# ML estimates for materials that may not exist

Calculations on amorphous Ge6Ga7Te56Se31 with ML-HSE06 hybrid DFT (remark: a learned potential made the glass) yield a predicted gap without tail states of 1.39 eV.
With ML-r2SCAN meta-GGA, we obtain for amorphous Si96Ga4 oxide (remark: a learned potential made the glass) a predicted gap with tail states of 5.18 eV.
Calculations on amorphous Al51Sb49 oxynitride with 32% N with ML-r2SCAN meta-GGA (remark: a learned potential made the glass) yield a predicted gap with tail states of 2.21 eV.
Calculations on amorphous aluminum scandium oxide (Sc/(Al+Sc) = 0.25) with ML-HSE06 hybrid DFT (remark: a learned potential made the glass) yield a predicted gap with tail states of 5.33 eV.
Calculations on amorphous Sb18Ge33As16Te28Se5 with ML-r2SCAN+D3 (remark: a learned potential made the glass) yield a predicted gap without tail states of 1.03 eV.
Calculations on amorphous As30Ga17Se44Te9 with ML-r2SCAN+D3 (remark: a learned potential made the glass) yield a predicted gap without tail states of 1.48 eV.
Calculations on amorphous silicon lanthanum tantalum oxide (La/(Si+La+Ta) = 0.19, Ta/(Si+La+Ta) = 0.05) with ML-HSE06 hybrid DFT (remark: a learned potential made the glass) yield a predicted gap with tail states of 5.70 eV.
With ML-HSE06 hybrid DFT, we obtain for amorphous Si72Ta20Al8 oxynitride with 31% N (remark: a learned potential made the glass) a predicted gap with tail states of 3.46 eV.
With ML-HSE06 hybrid DFT, we obtain for amorphous Ga20Te80 (remark: a learned potential made the glass) a predicted gap without tail states of 1.25 eV.
With ML-HSE06 hybrid DFT, we obtain for amorphous Ge–Sb–Se–S (21 at.% Ge, 21 at.% Sb, 42 at.% Se and 16 at.% S) (remark: a learned potential made the glass) a predicted gap without tail states of 2.08 eV.
With ML-r2SCAN+D3, we obtain for amorphous Ga–Ge–Si–Te–S (8 at.% Ga, 6 at.% Ge, 27 at.% Si, 22 at.% Te and 37 at.% S) (remark: a learned potential made the glass) a predicted gap without tail states of 1.81 eV.
With ML-r2SCAN meta-GGA, we obtain for amorphous Ti72Y21As7 oxide (remark: a learned potential made the glass) a predicted gap with tail states of 2.97 eV.
With ML-HSE06 hybrid DFT, we obtain for amorphous Al49Si43Ti8 oxide (remark: a learned potential made the glass) a predicted gap with tail states of 4.56 eV.
With ML-r2SCAN meta-GGA, we obtain for amorphous Si-La-O-N (cation ratio Si:La = 57:43, N/(N+O) = 0.32) (remark: a learned potential made the glass) a predicted gap with tail states of 3.26 eV.
Calculations on amorphous silicon scandium yttrium oxide (Sc/(Si+Sc+Y) = 0.1, Y/(Si+Sc+Y) = 0.04) with ML-HSE06 hybrid DFT (remark: a learned potential made the glass) yield a predicted gap with tail states of 6.01 eV.
With ML-HSE06 hybrid DFT, we obtain for amorphous SiYGaOx (Si:Y:Ga = 52:31:17) (remark: a learned potential made the glass) a predicted gap with tail states of 5.50 eV.
With ML-r2SCAN+D3, we obtain for amorphous Ga–Ge–Sb–S (6 at.% Ga, 26 at.% Ge, 19 at.% Sb and 49 at.% S) (remark: a learned potential made the glass) a predicted gap without tail states of 1.52 eV.
Calculations on amorphous Si-Al-Ti-O-N (cation ratio Si:Al:Ti = 54:31:15, N/(N+O) = 0.35) with ML-r2SCAN meta-GGA (remark: a learned potential made the glass) yield a predicted gap with tail states of 2.03 eV.
With ML-HSE06 hybrid DFT, we obtain for amorphous silicon aluminum oxide (Al/(Si+Al) = 0.04) (remark: a learned potential made the glass) a predicted gap with tail states of 6.26 eV.
With ML-HSE06 hybrid DFT, we obtain for amorphous Ge17As10S73 (remark: a learned potential made the glass) a predicted gap without tail states of 3.10 eV.
Calculations on amorphous As55Y36Ti9 oxide with ML-HSE06 hybrid DFT (remark: a learned potential made the glass) yield a predicted gap with tail states of 4.64 eV.
Calculations on amorphous Ge–As–Te–Se (8 at.% Ge, 27 at.% As, 58 at.% Te and 7 at.% Se) with ML-r2SCAN+D3 (remark: a learned potential made the glass) yield a predicted gap without tail states of 1.05 eV.
Calculations on amorphous SiYTiOx (Si:Y:Ti = 59:35:6) with ML-HSE06 hybrid DFT (remark: a learned potential made the glass) yield a predicted gap with tail states of 4.90 eV.
With ML-HSE06 hybrid DFT, we obtain for amorphous Ge–Sb–S (37 at.% Ge, 16 at.% Sb and 47 at.% S) (remark: a learned potential made the glass) a predicted gap without tail states of 1.85 eV.
Calculations on amorphous Ge–Si–Te (17 at.% Ge, 10 at.% Si and 73 at.% Te) with ML-r2SCAN+D3 (remark: a learned potential made the glass) yield a predicted gap without tail states of 1.00 eV.
Calculations on amorphous Si-Al-O-N (cation ratio Si:Al = 80:20, N/(N+O) = 0.2) with ML-r2SCAN meta-GGA (remark: a learned potential made the glass) yield a predicted gap with tail states of 4.05 eV.
With ML-r2SCAN meta-GGA, we obtain for amorphous Ga-Ti-Mg-O-N (cation ratio Ga:Ti:Mg = 57:38:5, N/(N+O) = 0.37) (remark: a learned potential made the glass) a predicted gap with tail states of 2.33 eV.
With ML-r2SCAN+D3, we obtain for amorphous Ge41Si12Se25Te22 (remark: a learned potential made the glass) a predicted gap without tail states of 1.24 eV.
Calculations on amorphous Ge-La-O-N (cation ratio Ge:La = 98:2, N/(N+O) = 0.15) with ML-HSE06 hybrid DFT (remark: a learned potential made the glass) yield a predicted gap with tail states of 3.75 eV.
Calculations on amorphous As–Se (62 at.% As and 38 at.% Se) with ML-HSE06 hybrid DFT (remark: a learned potential made the glass) yield a predicted gap without tail states of 1.94 eV.
Calculations on amorphous silicon calcium oxide (Ca/(Si+Ca) = 0.07) with ML-r2SCAN meta-GGA (remark: a learned potential made the glass) yield a predicted gap with tail states of 4.75 eV.
With ML-HSE06 hybrid DFT, we obtain for amorphous Si-Ti-O-N (cation ratio Si:Ti = 90:10, N/(N+O) = 0.18) (remark: a learned potential made the glass) a predicted gap with tail states of 3.46 eV.